# ML estimates for materials that may not exist (not simulated directly)

1. C₁₂H₁₂Ga₂N₈Zn [P4̄2₁c]: ML-r²SCAN+rVV10 CBM effective mass 5 m_e
2. BaSe₂O₆ [Cmcm]: ML-r²SCANh high-frequency dielectric constant ε∞ 3.1
3. AlZn₂Sn₂Te₆Au [I4̄]: ML-r²SCAN+rVV10 (remark: without LO-TO splitting) maximum zone-center phonon frequency (no LO-TO splitting) 293 cm⁻¹
4. HfIr₃(111)/CuInS₂(101) interface: ML-r²SCAN+rVV10 (remark: this method failed a lab check) separation work 2.3 J/m^2
5. YTeF [P4/nmm], antisite F on the Te sublattice: ML-HSE06 (remark: further charges may be stable) transition level ε(0/+) measured from the VBM 1.3 eV
6. Sn(110) contact on AgGaTe₂(110): ML-r²SCAN+rVV10 with HSE06 band edges (remark: this method failed a lab check) electron barrier height 0.6 eV
7. TiN(100)/CuInSe₂(101) interface, coincidence cell 2: ML-r²SCAN+rVV10 (remark: this method failed a lab check) separation work 0.8 J/m^2
8. W₂BiO₇ [P2/c]: ML-r2SCAN ΔHf -2.0 eV atom⁻¹
9. TiGa₃ contact to GaP(100): ML-r²SCAN with HSE06 band edges (remark: this method failed a lab check) electron barrier height 1.1 eV
10. ordered Ga₀.₇₅Al₀.₂₅As [P4̄3m], substitutional W impurity at the Ga site, at the allowed chemical potentials that minimize its formation energy: ML-r²SCAN with HSE06 band edges (remark: further charges may be stable) formation energy (EF = Eg/2) 2.8 eV
11. Sr2Ca2Bi2Se [I4/mmm]: ML-r²SCAN and r²SCAN+rVV10 total (electronic + ionic) dielectric constant 28
12. TiRh₈F₆ [P3m1]: ML-HSE06 predicted band-gap energy 0.0 eV
13. low-temperature Ag₇PS₆ argyrodite, substitutional O impurity at the S site, at the allowed chemical potentials that minimize its formation energy: ML-r²SCAN with HSE06 band edges (remark: further charges may be stable) formation energy (EF = Eg/2) 0.4 eV
14. glassy silicon boron oxynitride (Si₀.₅₂B₀.₄₈O₁.₅₀₉N₀.₁₆₈): ML-r2SCAN (remark: a learned potential made the glass) static dielectric constant 3.9
15. Tl3InSb2Te2Se4 [P-3m1]: ML-r²SCAN+rVV10 hole effective mass mh* 0.27 m_e
16. Ga₄AgP₃Se₂ [Cmc2₁]: ML-r²SCAN+rVV10 hole effective mass mh* 0.7 m_e
17. Ni₂Sc [Cmmm]: ML-r2SCAN (remark: without LO-TO splitting) maximum zone-center phonon frequency (no LO-TO splitting) 290 cm⁻¹
18. K2NbI2Br4 [C2/m]: ML-r²SCAN+rVV10 bulk modulus K 15 GPa
19. In₃₁AsI₃₂S₁₆ [Cm]: ML-HSEsol ΔHf -0.6 eV atom⁻¹
20. N-ended tungsten carbide-type TaN(101̄2)/AgMg(110) interface: ML-r²SCAN+rVV10 (remark: this method failed a lab check) ideal work of separation (W_sep) 1.7 J/m^2
21. Sc5In25P8N12 [Fddd], (010) surface: ML-PBEsol workfunction 4.1 eV
22. quartz-type SiO₂(0001)/Pt(111) interface: ML-r²SCAN+rVV10 with HSE06 band edges electron barrier height 3.5 eV
23. glassy silicon calcium oxynitride (Si₀.₆₈Ca₀.₃₂O₀.₆₅₆N₀.₆₈₃): ML-r²SCAN+rVV10 (remark: a learned potential made the glass) material density 2.9 g/cm3
24. Zn₂SrGe₃F₁₂ [Cm], (010) slab: ML-r2SCAN ionization energy 7.1 eV
25. Pm-3m SrTl(110) on Pnnm Bi2O2S(110): ML-r²SCAN+rVV10 with HSE06 band edges (remark: this method failed a lab check) electron barrier height -0.6 eV
26. Fe2ScTiO6 [R3], Cl on O's site: ML-HSE06 (remark: further charges may be stable) transition level ε(-/0) measured from the VBM 2.2 eV
27. I4/mmm Y2BiO2(001) on F-43m AlSb(111)B, fit 2: ML-r²SCAN+rVV10 (remark: this method failed a lab check) separation work 2.2 J/m^2
28. Mg₅O₃ [R3m], (0001) slab: ML-r2SCAN surface energy σ 0.8 J/m^2
29. monolayer MoTe2 on Sb(0001): ML-r²SCAN+rVV10 with HSE06 band edges (remark: this method failed a lab check) electron barrier height 0.4 eV
30. In₄PdNi [I4/mcm]: ML-r2SCAN ΔHf -0.3 eV atom⁻¹
31. Y₁₇B₃₆P [R3̄m], (101̄1) slab: ML-r2SCAN surface energy σ 2.1 J/m^2
32. TiTe₂(0001) contact on Cu₃AsS₄(010): ML-r²SCAN+rVV10 with HSE06 band edges (remark: this method failed a lab check) electron barrier height 0.4 eV